# A fitted model's guesses for possibly hypothetical materials

With ML-r2SCAN with HSE06 band edges, we obtain for Ca-site Tm in Ca2Ta2O7 (C2/m, #12) (remark: further charges may be stable; 4f levels left out) a (0/1+) level relative to the valence band maximum of 5.24 eV.
Calculations on N on O's site in LaSiBO5 (P31) with ML-r2SCAN with HSE06 band edges (remark: further charges may be stable) yield a (0/1+) level relative to the valence band maximum of 0.61 eV.